{"formula": "Cs3LiMn2Cl8", "sg": "P-3m1", "xc": "ML-r2SCAN+U+rVV10 shifted to the HSE06 gap", "direct absorption onset at α = 1 μm⁻¹ [eV]": 5.8}
{"formula": "Mn2EuH6", "sg": "Ccce", "xc": "ML-r2SCAN+U+rVV10 shifted to the HSE06 gap", "direct absorption onset at α = 1 μm⁻¹ [eV]": 1.6}
{"formula": "YTlAsPS6", "sg": "P21", "xc": "ML-r2SCAN shifted to the HSE06 gap", "direct absorption onset at α = 1 μm⁻¹ [eV]": 3.0}
{"formula": "K2LaYGe3Te7S3", "sg": "C2/c", "xc": "ML-r2SCAN+rVV10 shifted to the HSE06 gap", "direct absorption onset at α = 1 μm⁻¹ [eV]": 2.1}
{"formula": "CaLa2O4", "sg": "P21/m", "xc": "ML-r2SCAN+U shifted to the HSE06 gap", "direct absorption onset at α = 1 μm⁻¹ [eV]": 5.0}
{"formula": "ZnIn2Br4", "sg": "Pbam", "xc": "ML-r2SCAN shifted to the HSE06 gap", "direct absorption onset at α = 1 μm⁻¹ [eV]": 2.7}
{"formula": "KAuCl2", "sg": "R-3m", "xc": "ML-r2SCAN+rVV10 shifted to the HSE06 gap", "direct absorption onset at α = 1 μm⁻¹ [eV]": 5.6}
{"formula": "La3AgGeSe7", "sg": "C2", "xc": "ML-r2SCAN+rVV10 shifted to the HSE06 gap", "direct absorption onset at α = 1 μm⁻¹ [eV]": 2.4}
{"formula": "Na4Te3O8(AsO4)2", "sg": "P21/c", "xc": "ML-r2SCAN shifted to the HSE06 gap", "direct absorption onset at α = 1 μm⁻¹ [eV]": 4.1}
{"formula": "AsPH3OF11", "sg": "P-1", "xc": "ML-r2SCAN+rVV10 shifted to the HSE06 gap", "direct absorption onset at α = 1 μm⁻¹ [eV]": 8.4}
{"formula": "CaSb2B4O12", "sg": "C2/c", "xc": "ML-r2SCAN shifted to the HSE06 gap", "direct absorption onset at α = 1 μm⁻¹ [eV]": 5.8}
{"formula": "CuMg2GaSe4", "sg": "I-42m", "xc": "ML-r2SCAN shifted to the HSE06 gap", "direct absorption onset at α = 1 μm⁻¹ [eV]": 2.3}
{"formula": "MgBe3C2", "sg": "P63mc", "xc": "ML-r2SCAN shifted to the HSE06 gap", "direct absorption onset at α = 1 μm⁻¹ [eV]": 3.4}
{"formula": "C12H28Cl2CuW4O10", "sg": "P-1", "xc": "ML-r2SCAN+rVV10 shifted to the HSE06 gap", "direct absorption onset at α = 1 μm⁻¹ [eV]": 3.2}
{"formula": "BaCa4Te5", "sg": "I4/mmm", "xc": "ML-r2SCAN+rVV10 shifted to the HSE06 gap", "direct absorption onset at α = 1 μm⁻¹ [eV]": 2.9}
{"formula": "CH3CeO7Bi", "sg": "P41", "xc": "ML-r2SCAN+U shifted to the HSE06 gap", "direct absorption onset at α = 1 μm⁻¹ [eV]": 3.3}